Zn2Mg5O7 [C2/m]; ML-r²SCAN; static k value 12.9
NiZnLa2S6 [P212121]; ML-r2SCAN+rVV10; static k value 21.8